Output of a DFT surrogate for possibly hypothetical materials (not first-principles results).

[ML-r2SCAN+rVV10] In(001) on a tetragonal BaTiO₃(100) substrate (remark: this method failed a lab check): work of separation = 0.75 J/m²
[ML-r2SCAN+rVV10] I4/mmm In(001) on Fm-3m BaTe(100) (remark: this method failed a lab check): work of separation = 0.50 J/m²
[ML-r2SCAN+rVV10] NaCl(100) on a Pb₂O₃(101̄) substrate (remark: this method failed a lab check): work of separation = 0.38 J/m²
[ML-r2SCAN+rVV10] NaCl(100) on a MoO₃(100) substrate (remark: this method failed a lab check): work of separation = 0.14 J/m²
[ML-r2SCAN+rVV10] Li₂Se(110) on a CaCN₂(112̄0) substrate (remark: this method failed a lab check): work of separation = 0.81 J/m²
[ML-r2SCAN+rVV10] Pm-3m CoGa(110) on F-43m BAs(110) (remark: this method failed a lab check): work of separation = 2.02 J/m²
[ML-r2SCAN+rVV10] Fm-3m ZrB12(111) on R-3m SnSb2Te4(0001) (remark: this method failed a lab check): work of separation = 0.77 J/m²
[ML-r2SCAN+rVV10] ZrMo₂(110) on an IrAs₃(100) substrate (remark: this method failed a lab check): work of separation = 3.76 J/m²
[ML-r2SCAN+rVV10] CaSb₂O₆(112̄0) on a NbAs₂(101̄) substrate (remark: this method failed a lab check): work of separation = 1.22 J/m²
[ML-r2SCAN+rVV10] InN(101̄0) on a KLuS₂(101̄4) substrate (remark: this method failed a lab check): work of separation = 1.04 J/m²
[ML-r2SCAN+rVV10] R3c LiTaO3(11-20) on Fm-3m Cu(100), fit 3 (remark: this method failed a lab check): work of separation = 1.30 J/m²
[ML-r2SCAN+rVV10] Al(111) on a ZrNi₃(0001) substrate (remark: this method failed a lab check): work of separation = 3.85 J/m²